Every entry in this file is a machine-learned estimate of what the listed functional would return, not a calculated or measured result. Some random noise has been added.

Q: What is the estimated HSE06 Eb for neutral defects (positive means attraction) for a pair made of Sn incorporated on the Zr sublattice and Nb at an interstitial site in zirconium orthosilicate (ZrSiO4) (I4_1/amd)? A: 2.1 eV.
Here the binding energy (positive if they attract) (between neutral defects) for Re on Al's site next to interstitial Fe in α-Al2O3 (R-3c) is given by estimated HSE06 as about 1.4 eV.
In estimated HSE06, the E_bind for neutral defects (positive = bound) associated with Nb on Hf's site next to interstitial Li in HfO2 (Pca21) is about 1.0 eV.
Estimated HSE06 association energy for neutral defects (isolated defects minus complex) for a pair made of a copper-site vacancy and a chromium substitutional on copper in cuprite cuprous oxide: 1.88 eV.
The estimated HSE06 number for the binding energy Eb (positive = bound) for neutral pair from neutral constituents of a defect pair of tungsten on the silicon site and calcium on the silicon site in 4H-SiC is 1.28 eV.
Within the estimated HSE06 approximation, the binding energy (separated minus paired, all defects neutral) for a pair of adjacent defects in ML MoSe2 comprising one B atom in place of a host Mo atom and C on the Se sublattice takes the value about 1.6 eV.
Within estimated HSE06, the association energy (positive means attraction) for neutral pair from neutral constituents for the platinum–titanium complex (Pt<sub>i</sub>–Ti<sub>i</sub>) in wurtzite GaN comes to 2.10 eV.
This section concerns a defect pair of a B interstitial and a H interstitial (Bᵢ–Hᵢ) in beta-gallium(III) oxide (C2/m), whose E_b for neutral defects (positive = bound) in estimated HSE06 is 0.5 eV.
